Estimated by a model fitted to DFT

ML-HSE06 gives a Mg_In substitution paired with Mo replacing an In atom in zinc-blende InP (F-43m) a binding energy, neutral complex from neutral partners of 1.42 eV.

estimated HSE06 gives the 1NN complex of substitutional Mg on the Si site with Sn occupying one Si site in β-Si3N4 an energy released by the reaction Mg_Si(0) + Sn_Si(0) + h⁺ → Mg_Si–Sn_Si(+1) of 0.39 eV.

estimated HSE06 gives F on O's site next to S on O's site in hexagonal La2O3 a charge-conserving binding energy for F_O(+1) + S_O(+6) → F_O–S_O(+7) of -0.59 eV.

surrogate HSE06 predicts that the Cr_i defect in the first coordination shell of the N vacancy in wurtzite AlN (P63mc) has an energy gain upon v_N(-2) + Cr_i(0) → v_N–Cr_i(-2) of 3.15 eV.